Estimates, from a fitted model

# ML-estimated elastic modulus E [GPa]
Fe₅O₁₂Tm₃ 194
La₁.₅₈Bi₀.₄₂S₃ 83
tetragonal Mg₄O₃ (space group I4₁/amd, No. 141) 209
Ti3Pt2Eu3Li2 57
C₉PTi₂V₈ 401
MoO₁.₈S₀.₂ 220
Mn₂Fe₀.₅₅Ni₁.₄₅N₂ 200
Ba₂CeSi₂ 51
Er₀.₆₄₇Nd₀.₀₂Yb₀.₆₆₇Lu₀.₆₆₇Si₂O₇ 192
Cr₂O₈RuTa 265
ZrTaNbNiC4 (space group Fm-3m) 377
Cr₂NSi₂V 349
CrGe2 206
Ti2CSe 264
Al₂O₈SbV 172
HfV₂S₀.₇₅O₆.₂₅ 81